# Predictions of a model fitted to DFT for real and hypothetical materials

orthorhombic Ni4PtGa (space group Cmmm); ML-r²SCAN; unscreened plasma frequency: 4.71 eV